ML-r2SCAN+U gives Cs₂FeMn₃F₁₂ in C2/m, no. 12 a hole eff. mass of 2.8 m0.
ML-r2SCAN+rVV10 gives Ba₄Sr₈Sn₂GeCl₁₂ in Fdd2, no. 43 a hole eff. mass of 0.9 m0.
ML-r2SCAN+rVV10 predicts that TlPbSnBr₅ in C2/c, no. 15 has a hole eff. mass of 0.8 m0.
ML-r2SCAN+rVV10 gives PdSb₂S₄ in P2₁/c, no. 14 a hole eff. mass of 0.8 m0.
ML-r2SCAN meta-GGA predicts that Zr₆CdPdO₈F₁₂ in R3m, no. 160 has a hole eff. mass of 10 m0.
ML-HSE06 with spin-orbit coupling where it matters, averaged at 300 K, over all directions gives SrAg₂GeS₄ in I222, no. 23 a HSE06 mean hole effective mass mh* of 0.4 m0.
ML-HSE06 with spin-orbit coupling where it matters, averaged at 300 K, over all directions gives RaAgAuGeO₄ in C2, no. 5 (carriers: holes) a HSE06 mean hole effective mass mh* of 0.9 m0.
ML-r2SCAN meta-GGA predicts that Rb₈Li₄Y₃BF₂₄ in P2₁/c, no. 14 has a hole eff. mass of 34 m0.